Estimates, from a fitted model

For each compound: ML-estimated bulk modulus K [GPa]; ML-estimated melting temperature T_m [kelvin]; ML-estimated volume per atom [Å³]
Mo2PdO5 [C2/c] is 170, 1597, 11.50
Fe2.925Ca0.0761Sr0.0049Mg0.069Al1.9Si3O12 is 180, 1730, 9.58
Ho0.6La0.4 is 36, 1373, 33.2
Pd2N2Cl is 58, 906, 15.57
Ru(FeO)2 is 160, 1553, 11.10
Ta2CuZn2O8 is 150, 1699, 11.44
TbCa2 is 23, 1072, 39.8
Y2NiGe3 is 90, 1562, 19.36